Estimates from a network trained on simulations for materials that may not exist:

Task: estimate the ML-DFT-r2SCAN result for As<sub>2</sub>CoLa<sub>3</sub>Rh<sub>3</sub>Sc<sub>3</sub> (P-4m2, #115).
Answer: ω<sub>p</sub> 2.5 eV

Q: What does ML-r2SCAN with HSE06 band edges give for a film of niobium monoxide on diamond(110) (remark: this method failed a lab check)?
A: The electron barrier height is 4.2 eV.

Task: estimate the ML-r2SCAN+rVV10 with HSE06 band edges result for Ia-3d Y3Al5O12(110) on Pbca ZnSb(001).
Answer: valence band offset of Y<sub>3</sub>Al<sub>5</sub>O<sub>12</sub> with respect to ZnSb -3.7 eV

Q: What does ML-r2SCAN+rVV10 give for As<sub>2</sub>Cl<sub>9</sub>Li<sub>3</sub> (P-3m1, #164) (T = 300 K)?
A: The lattice thermal conductivity without isotope scattering is 0.9 W m⁻¹ K⁻¹.

Task: estimate the ML-r2SCAN+rVV10 result for YAG(110) [Ia-3d] on top of lanthanum oxide (01-11) [P-3m1], coincidence cell 3 (remark: this method failed a lab check).
Answer: work of interfacial separation 1.9 J/m²

Q: What does ML-r2SCAN+rVV10 with HSE06 band edges give for a PdCoO<sub>2</sub>(0001) [R-3m] contact on boron nitride (110) [F-43m], coincidence cell 2 (remark: this method failed a lab check)?
A: The electron barrier height is 3.4 eV.

Q: What does ML-r2SCAN+rVV10 give for Ge<sub>3</sub>Sn<sub>4</sub> (R-3m, #166)?
A: The ω<sub>p</sub> is 5.6 eV.

Task: estimate the ML-r2SCAN with HSE06 band edges result for a tungsten atom occupying a niobium lattice site (W<sub>Nb</sub>) in diniobium pentoxide (Nb<sub>2</sub>O<sub>5</sub>) (C2/m, #12) (defect formation energy minimized over growth conditions) (remark: further charges may be stable).
Answer: formation energy (E<sub>F</sub> = E<sub>g</sub>/2) -1.0 eV

Task: estimate the ML-r2SCAN+rVV10 result for C<sub>2</sub>S<sub>2</sub>Si<sub>3</sub> (P-4m2, #115).
Answer: effective mass of electrons 0.4 m_0

Task: estimate the ML-DFT-r2SCAN result for a dilute Sn dopant in elemental rhodium (Rh) (Pm-3n, #223).
Answer: solution energy E<sub>sol</sub> (elemental solute reference) -0.7 eV

Q: What does ML-r2SCAN+rVV10 with HSE06 band edges give for the antimony(0001)/indium monoselenide monolayer contact (remark: this method failed a lab check)?
A: The electron barrier height is 0.4 eV.

Q: What does ML-r2SCAN+rVV10 with HSE06 band edges give for W(110) on ZnTiO3(0001) (ilmenite structure)?
A: The electron barrier height is 1.1 eV.

Task: estimate the ML-DFT-r2SCAN result for a La<sub>3</sub>Ta<sub>4</sub>(111) slab (Cmmm, #65).
Answer: workfunction 3.0 eV

Task: estimate the ML-r2SCAN+rVV10 result for a Br<sub>2</sub>Cs<sub>3</sub>H(21-30) slab (P-3m1, #164) (from the bulk band edges).
Answer: ionization potential (IP) 3.9 eV

Q: What does ML-r2SCAN+rVV10 give for C<sub>8</sub>H<sub>6</sub>I<sub>6</sub>Pb (P2<sub>1</sub>, #4) (remark: without LO-TO splitting)?
A: The highest phonon wavenumber at q = 0 (without LO–TO splitting) is 3040 cm-1.

Task: estimate the ML-r2SCAN+rVV10 with HSE06 band edges result for the graphite/germanium selenide monolayer contact (remark: this method failed a lab check).
Answer: electron barrier height 1.4 eV